Compound & Space group & Method & Result \\
\hline
C₁₈H₂₂N₂O₆ & C2 & ML-HSE06 & estimated band gap 4.69 eV \\
amorphous Mg₀.₆₂Al₀.₃₈O₁.₁₉ & - & an ML model of a learned potential & density 2.91 g/cm³ \\